Surrogate-model predictions for materials that may not exist (not calculations)

Calculations on NaK2AsCl6 (I4/m) with ML-r2SCAN+rVV10 yield a hole effective mass along [001] of 2.29 mₑ.